Surrogate-model predictions.

With ML-r2SCAN, we obtain for amorphous Si45Al29Sc21Y5 oxide (remark: a learned potential made the glass) a formation energy of -3.17 eV/atom.
Calculations on orthorhombic MnHf(010) [#63] with ML-r2SCAN yield a work function of 3.74 eV.
Calculations on rhombohedral Al$_{2}$FeCu$_{2}$LiO$_{6}$ [#166] with ML-r²SCAN+U and HSE06 yield an electronic permittivity of 4.78.
Calculations on orthorhombic In$_{2}$Ba$_{3}$Ge$_{3}$ [#63] with ML-r2SCAN yield a shear modulus of 22.1 GPa.
With ML-r²SCAN, quasi-harmonic to first order, we obtain for rhombohedral Co$_{6}$NbTa$_{6}$ [#166] a mean linear thermal expansion at 300 K by r2SCAN of 7.0 10⁻⁶/K.
With ML-r²SCAN+rVV10 with HSE06 band edges, we obtain for ruthenium(10$\bar{1}$1)/single-layer hafnium diselenide (remark: this method failed a lab check) an electron barrier of 0.29 eV.
With ML-r2SCAN, we obtain for trigonal TiPdTeO$_{6}$ [#163] (calculated at 300 K) an isotopically pure lattice thermal conductivity of 8.8 W/(m K).
Calculations on monoclinic Ir$_{3}$CoBa$_{2}$O$_{12}$ [#12] with ML-HSE06 yield an estimated band gap of 0.03 eV.
With ML-r²SCAN with HSE06's shift, we obtain for amorphous Hf$_{0.41}$Zr$_{0.3}$Bi$_{0.29}$O$_{x}$N$_{y}$ (N/(N+O) = 0.31) (remark: a learned potential made the glass; this method failed a lab check) an estimated Tauc gap of 2.99 eV.
Calculations on orthorhombic PdCoLa$_{2}$ [#38] with ML-r2SCAN yield an estimated band gap of 0.00 eV.
Calculations on triclinic MoRaF$_{6}$(1$\bar{1}$0) [#2] (from the bulk band edges) with ML-HSE06 yield an ionization potential of 7.03 eV.
With ML-r2SCAN, we obtain for tetragonal Ga$_{6}$Sr$_{2}$O$_{11}$(001) [#136] a surface energy of 1.29 J/m2.